Surrogate-model predictions

## YPt3 (110) [Pm-3m] grown on Be (0001) [P63/mmc]
ML-estimated r2SCAN+rVV10 results
work of separation (WoS): 4.44 J/m²

## Fd-3m LaRh2(111) on Ibam Ti6Ge5(110)
ML-estimated r2SCAN+rVV10 results
work of separation (WoS): 3.12 J/m²

## ZrMo2 (110) [Fd-3m] grown on CdSe (11-20) [P63mc]
ML-estimated r2SCAN+rVV10 results
remark: this method failed a lab check: work of separation
work of separation (WoS): 2.03 J/m²

## Sb2S3 (100) [Pnma] grown on YF3 (010) [Pnma]
ML-estimated r2SCAN+rVV10 results
work of separation (WoS): 0.29 J/m²

## P4/mbm Hf3Si2(110) on P63/mmc Co(10-10)
ML-estimated r2SCAN+rVV10 results
work of separation (WoS): 4.39 J/m²

## CuAl2 (110) [I4/mcm] grown on TbZn (110) [Pm-3m]
ML-estimated r2SCAN+rVV10 results
work of separation (WoS): 2.33 J/m²

## P42/ncm AuBr(001) on P-3m1 La2O2S(0001)
ML-estimated r2SCAN+rVV10 results
work of separation (WoS): 0.24 J/m²

## Au (111) [Fm-3m] grown on LaMg3 (110) [Fm-3m]
ML-estimated r2SCAN+rVV10 results
work of separation (WoS): 2.76 J/m²